Estimated by a model fitted to DFT

P-3m1 Co2AlSi2(0001) on Pnma GeSe(100) was studied in estimated r2SCAN+rVV10 (remark: this method failed a lab check: work of separation), where its ideal work of separation equals 0.6 J/m2.
tetragonal FePt(001) on cubic YSb(100) was studied in estimated r2SCAN+rVV10, where its ideal work of separation equals 2.7 J/m2.
cubic TbAs(100) on orthorhombic SrSi6N8(100) was studied in estimated r2SCAN+rVV10 (remark: this method failed a lab check: work of separation), where its ideal work of separation equals 1.4 J/m2.
Within estimated r2SCAN+rVV10, cubic LaPb3(110) on cubic Fe(110) is found to have an ideal work of separation of 2.2 J/m2.
Within estimated r2SCAN+rVV10, cubic Li(110) on hexagonal LaCu2(0001) is found to have an ideal work of separation of 1.8 J/m2.
trigonal Sc2C(0001) on hexagonal Zr(0001) was studied in estimated r2SCAN+rVV10, where its ideal work of separation equals 3.2 J/m2.
orthorhombic HfSi(110) on hexagonal ZrTe(10-10) was studied in estimated r2SCAN+rVV10, where its ideal work of separation equals 1 J/m2.
Within estimated r2SCAN+rVV10, Mg(0001) in contact with HfO2(001) (baddeleyite structure) (remark: this method failed a lab check: a work of adhesion's change between two substrates) is found to have an ideal work of separation of 1.1 J/m2.
Within estimated r2SCAN+rVV10, Im-3m Cr(110) on C2/m TaAs2(20-1) is found to have an ideal work of separation of 3.4 J/m2.
Within estimated r2SCAN+rVV10, cubic PdCu3(100) on tetragonal Pa(101) is found to have an ideal work of separation of 4 J/m2.
In(101) on TiSi(110) (FeB structure) was studied in estimated r2SCAN+rVV10 (remark: this method has passed no lab check, and failed one on pairs that react), where its ideal work of separation equals 1.5 J/m2.
Within estimated r2SCAN+rVV10, cubic Pd(111) on hexagonal TaGe2(10-11) is found to have an ideal work of separation of 3.8 J/m2.
Within estimated r2SCAN+rVV10, triclinic Bi4O7(010) on cubic CdF2(111) is found to have an ideal work of separation of 0.5 J/m2.
tetragonal Cu2HgSiTe4(110) on orthorhombic Sc2Te3(001) was studied in estimated r2SCAN+rVV10, where its ideal work of separation equals 0.7 J/m2.
Within estimated r2SCAN+rVV10, hexagonal Pt2Si3(0001) on rhombohedral RbLaS2(10-14) (remark: this method failed a lab check: work of separation) is found to have an ideal work of separation of 1 J/m2.
Within estimated r2SCAN+rVV10, cubic ErAs(100) on cubic AlP(100) (remark: this method failed a lab check: work of separation) is found to have an ideal work of separation of 1.3 J/m2.